Neural-network predictions for real and hypothetical materials:

crystal; space group; functional; result
ZnPt2Mn; No. 47; ML-DFT-r2SCAN; C33 267 GPa
Ga2Ca; No. 123; ML-r²SCAN+rVV10; modulus of elasticity in tension 95 GPa